According to ML-r²SCAN+rVV10, orthorhombic Rb3LaGeI8 in #44 has an ω_max of 167 cm^-1.
According to ML-r²SCAN+rVV10, monoclinic La2SnS4 in #12 has an ω_max of 303 cm^-1.
According to ML-r²SCAN, cubic CoMo3PtRh3 in #225 has an ω_max of 271 cm^-1.
At the ML-r²SCAN level, orthorhombic CaSc2Ta9S18 in #44 shows an ω_max of 422 cm^-1.
According to ML-r²SCAN, hexagonal NpRh5 in #191 has an ω_max of 258 cm^-1.
At the ML-r²SCAN+rVV10 level, tetragonal RbAuCl3 in #139 shows an ω_max of 367 cm^-1.
According to ML-r²SCAN+U, monoclinic Ca2TiReO6 in #11 has an ω_max of 812 cm^-1.
According to ML-r²SCAN, monoclinic MoSn4 in #8 has an ω_max of 231 cm^-1.